amorphous Si84Li16 oxide
functional: ML-r²SCAN+rVV10
remark: a learned potential made the glass
Young modulus: 67 GPa

amorphous Al56Ni28Si16
functional: ML-r2SCAN meta-GGA
remark: a learned potential made the glass; the modulus is about 15% above a fully relaxed glass's
Young modulus: 132 GPa